# Estimates from a network trained on simulations

1. In0.0625Al0.1875Ga0.75N/indium arsenide on a (0001) HgO substrate: ML-HSE06 with spin–orbit coupling (remark: this method failed a lab check) VBO (In0.0625Al0.1875Ga0.75N relative to InAs) -0.9 eV
2. In2Ni2Ba in C2/m: ML-r2SCAN plasma frequency ωp 3.8 eV
3. BiHfRb5S6 in Fm-3m: ML-r2SCAN+rVV10 and HSE06 high-frequency relative permittivity 4.5
4. Ca2TaO4 in Pbam, (111) surface, from the bulk band edges: ML-HSE06 ionization energy 3.0 eV